Machine-learning estimates, not calculations

When diffusion of interstitial rhenium in monoclinic ZrO2 (+5 charge state) is calculated with ML-predicted DFT-r2SCAN, the migration barrier is 2.61 eV.
When the platinum–fluorine complex (Pt_{C}–F_{i}) in 4H-SiC is calculated with ML-estimated DFT-HSE06, the binding energy (positive if they attract) (Pt_C(+1) + F_i(+1) → Pt_C–F_i(+2)) is 1.61 eV.
When P on O's site next to W on Hf's site in monoclinic HfO2 (P21/c) is calculated with ML-predicted DFT-HSE06, the binding energy (positive if they attract) (P_O(-1) + W_Hf(-1) + e⁻ → P_O–W_Hf(-3)) is 0.74 eV.
We ran ML-DFT-HSE06 on the carbon–cadmium complex (C_{O}–Cd_{Si}) in alpha-quartz SiO2 (remark: shallow levels aren't counted) and found that its transition level below conduction band (-2/-3) is 1.2 eV.